Hf3Mn8P in P3m1 by ML-r2SCAN meta-GGA → atomic volume 14.9 Å^3/atom
Sr2Ca4Pd9S24 in C2/m by ML-r2SCAN meta-GGA → E$_{ZPE}$ 40.6 meV atom⁻¹